Estimates, from a fitted model

# ML-estimated characteristic Debye temperature [kelvins]
PtF2 is 224
ZrNi₂Rh is 367
Ir0.93P0.07Te2 is 211
Dy₃Sn₄Pt₃ is 241
SrZnSn is 262
YRe₂SeS is 235
TaCu is 301
SbIr is 256
Cu0.316LaRb0.084Te2 is 196
NbFeN2 is 566
NiFe₁.₈₂Al₀.₁₈O₄ is 559
K5PdBr7 is 156
Ta₀.₈Nb₃.₂Pt₀.₁₄SiSb₂ (I4/mcm, #140) is 315
CaNiIn3 is 238
YPd₂Al is 254
LuZrAs is 265